Surrogate-model predictions

Fm-3m ThSe(100) on P4/nmm BaHCl(101); ML-r²SCAN+rVV10 (remark: this method failed a lab check: work of separation); separation work: 1 J/m²
Fe2O3 (0001)/RbLuSe2 (0001) stack; ML-r²SCAN+rVV10; separation work: 0.7 J/m²
YPt2 (110)/La2Hf2O7 (110) stack; ML-r²SCAN+rVV10 (remark: this method failed a lab check: work of separation); separation work: 1.2 J/m²
ZrSi2 (010)/LaNi2 (111) stack; ML-r²SCAN+rVV10; separation work: 3.2 J/m²
PdGa (110)/SrTiO3 (110) stack; ML-r²SCAN+rVV10 (remark: this method failed a lab check: work of separation); separation work: 1.3 J/m²
Tl(0001) on YAlO3(100) (orthorhombic perovskite structure); ML-r²SCAN+rVV10 (remark: this method failed a lab check: a work of adhesion's change between two substrates); ideal work of separation (W_sep): 0.6 J/m²
CuAu (001)/YGe (010) stack; ML-r²SCAN+rVV10; separation work: 3.3 J/m²
I-4 Ti3Ge(110) on Pa-3 PdAs2(110); ML-r²SCAN+rVV10; separation work: 2.7 J/m²